Estimates, from a fitted model

# ML-estimated forbidden gap [electron volts]; ML-estimated bulk modulus [GPa]; ML-estimated thermal conductivity κ [W/m·K]
LiScSe2: 2.17 47.6 2.61
SeSn2Br12: 2.49 9.3 0.58
K0.25Na0.75SO3: 6.62 27.5 1.38
KY0.97Ce0.03SnS4 (P21): 2.52 26.5 1.25
Mg2Al2Se5: 3.20 43.7 3.00
Sr4Y6SeO12: 4.38 111 2.46
La0.9Ti1.1O2.28N0.66: 1.68 162 3.12
K0.08Rb0.92GaTe2: 1.61 17.6 0.93
V2W2O9: 1.67 137 4.56
Cd3K2O4: 2.43 64 3.36
Cu3ScHO4: 2.15 105 2.12
AgAlSiS4: 3.63 44.1 0.89
Nd2Se3MoO12: 3.49 61 1.39
Zn6In3Fe4PO19: 2.26 165 4.92
RbBaC0.95I0.05O3F: 5.85 43.5 1.04
Ba2GeTe2S2: 1.71 30.3 0.87